# Neural-network predictions (not first-principles results)

| formula | space group | system | functional | remark | result |
|---|---|---|---|---|---|
| GaAsP (P content 62.5%)/AlAsSb (Sb content 12.5%) (substrate: Ge(110)) | - | - | ML-HSE06 + spin-orbit coupling | this method failed a lab check | electron barrier from the first layer into the second -0.2 eV |
| Ba21Si2O5 | P-31m | (10-10) surface | ML-RPBE | - | adsorption energy of O by RPBE -2.2 eV |
| Ag$_{2}$BaMgO$_{8}$V$_{2}$ | P$\bar{3}$, trigonal | Li substituting for Mg | ML-r2SCAN with HSE06 band edges | further charges may be stable | transition level above valence band (0/-1) 0.9 eV |
| In$_{0.14}$Ge$_{0.06}$Te$_{0.67}$S$_{0.13}$ glass | - | - | ML-r2SCAN+rVV10 | a learned potential made the glass | Young's modulus 22 GPa |
| Ga$_{7}$Os$_{3}$ | Im$\bar{3}$m, cubic | (321) slab | ML-r2SCAN meta-GGA | - | surface energy 1.4 J/m2 |
| Li$_{2}$Mo$_{2}$O$_{10}$U | P$\bar{1}$, triclinic | - | ML-HSE06 hybrid DFT | - | electronic permittivity 3.1 |
| AuCa$_{2}$Sn | P4/mmm, tetragonal | - | ML-r2SCAN meta-GGA | - | plasma frequency 5.6 eV |
| LaSi$_{2}$ on an AlSb(110) substrate | - | - | ML-r2SCAN meta-GGA | - | interface energy 0.1 J/m² |
| Ba6AuP | P-31c | (21-30) surface | ML-r2SCAN meta-GGA | - | adsorption energy of S by r2SCAN -3.2 eV |
| In$_{0.31}$Ge$_{0.26}$S$_{0.43}$ glass | - | - | ML-r2SCAN+rVV10 | a learned potential made the glass | formation energy -0.3 eV/atom |
| CuLaSe$_{3}$Sn | P$\bar{1}$, triclinic | - | ML-r2SCAN and r2SCAN+rVV10 | - | electronic permittivity 10 |
| As$_{2}$BaO$_{5}$Zn | P$\bar{1}$, triclinic | 300 K | ML-r2SCAN meta-GGA | - | isotopically pure lattice thermal conductivity 1.6 W/(m K) |
| GaS$_{3}$Sb | Pnma, orthorhombic | antisite Ga on the Sb sublattice | ML-r2SCAN with HSE06 band edges | further charges may be stable | transition level above valence band (0/-1) 1.8 eV |
| Zr2O(TaO4)2 | Cmce | at 300 K | ML-r2SCAN meta-GGA | - | isotopically pure lattice thermal conductivity 6 W/(m K) |
| amorphous SiO2/HfO2 with an oxide layer of 75% Ho and 25% Sn | - | - | ML-r2SCAN meta-GGA | a learned potential made the glass; this method failed a lab check; the HfO2 is largely crystalline | threshold shift -0.28 V |
| C$_{3}$H$_{7}$BaN$_{3}$O$_{3}$S$_{3}$ | P2$_{1}$/c, monoclinic | - | ML-r2SCAN+rVV10 | - | bulk modulus 24 GPa |